Surrogate-model predictions

{"formula": "tetragonal GeO2", "case": "Ag at a Ge site paired with substitutional F on the O sublattice", "xc": "ML-predicted HSE06", "charge-neutral pair binding energy [eV]": 3.98}